Machine-learning estimates, not calculations

Crystal	Method	Remark	Work of separation [J/m²]
P-6m2 NbN(10-11) on Pnma GeSe(100)	estimated r2SCAN+rVV10	this method failed a lab check: work of separation	2.36
δ-TaNi3 (001)/tetragonal MoO2 (100) interface	estimated r2SCAN+rVV10	-	1.96
cubic TmAu (110)/tetragonal SnO (001) interface	estimated r2SCAN+rVV10	this method failed a lab check: work of separation	1.16
cubic VN (100)/tetragonal FePt (001) interface	estimated r2SCAN+rVV10	-	3.42
Sc(0001) on Mo2C(111) (ζ-Fe2N structure)	estimated r2SCAN+rVV10	this method has passed no lab check, and failed one on pairs that react	3.91
CuAu (101)–KBr (001) interface	estimated r2SCAN+rVV10	this method failed a lab check: a work of adhesion's change between two substrates	0.48
cubic ZrMo2 (110)/B2 YbIn (100) interface	estimated r2SCAN+rVV10	-	3.08
CsCl-type TbMg (100)/hexagonal Ru7B3 (0001) interface	estimated r2SCAN+rVV10	-	4.36
hexagonal Ti2InN (10-10)/tetragonal TiAl (001) interface	estimated r2SCAN+rVV10	-	2.65
RuAl (110)–Pb-terminated PbTiO3 (100) interface	estimated r2SCAN+rVV10	this method failed a lab check: a work of adhesion's change between two substrates	1.23
P63/mmc Ru(0001) on P-3m1 CaMg2Bi2(10-11)	estimated r2SCAN+rVV10	this method failed a lab check: work of separation	1.67
Pnma Cr3C2(001) on Cmcm YSi(111)	estimated r2SCAN+rVV10	-	3.35
cubic Ge (111)/trigonal CaMg2Sb2 (0001) interface	estimated r2SCAN+rVV10	-	1.11
cubic TiRu (100)/orthorhombic PtGe (011) interface	estimated r2SCAN+rVV10	-	3.56
cubic SrMg (111)/rhombohedral RbTmO2 (0001) interface	estimated r2SCAN+rVV10	this method failed a lab check: work of separation	0.17
cubic SnTe (100)/cubic CaS (100) interface	estimated r2SCAN+rVV10	-	0.37
orthorhombic CdP2 (110)/defect chalcopyrite ZnAl2Se4 (100) interface	estimated r2SCAN+rVV10	-	0.24
tetragonal Ta5Si3 (110)/SiO2 (001) (I-42d) interface	estimated r2SCAN+rVV10	this method failed a lab check: work of separation	2.73
anti-ThCr2Si2-type Gd2BiO2 (001)/monoclinic Nb6C5 (021) interface	estimated r2SCAN+rVV10	-	2.76
monoclinic Pd7Se2 (001)/hexagonal Hf5Al3N (10-10) interface	estimated r2SCAN+rVV10	-	3.94
Cmcm HfSi2(001) on Pnma Ni2Si(101)	estimated r2SCAN+rVV10	-	3.5
Fm-3m Li2S(110) on F-43m TiPtGe(100)	estimated r2SCAN+rVV10	-	0.93
tetragonal K2MgH4 (001)/cubic CdTe (100) interface	estimated r2SCAN+rVV10	-	0.45
R-3 Mo3Te4(01-12) on Pm-3n V3Sb(110)	estimated r2SCAN+rVV10	-	3.46
monoclinic Ni3Sn4 (20-1)/hexagonal Pt2B (0001) interface	estimated r2SCAN+rVV10	-	3.01
hexagonal ZnS (0001)A [4H polytype]/orthorhombic GeSe (100) interface	estimated r2SCAN+rVV10	-	0.27
Im-3m V(100) on Fm-3m Al(111)	estimated r2SCAN+rVV10	-	3.55
tetragonal TaO2 (100)/tetragonal TiAlN2 (001) [rock salt (100)] interface	estimated r2SCAN+rVV10	-	2.32
tetragonal ZrH2 (101)/orthorhombic Mo2C (010) interface	estimated r2SCAN+rVV10	-	3.14
fluorite-type PtIn2 (111)/cubic Ge (110) interface	estimated r2SCAN+rVV10	this method failed a lab check: work of separation	1.47
orthorhombic AgCuS (001)/trigonal CaI2 (0001) interface	estimated r2SCAN+rVV10	-	0.24
cubic MgAu (110)/face-centered cubic Pt (110) interface	estimated r2SCAN+rVV10	-	3.41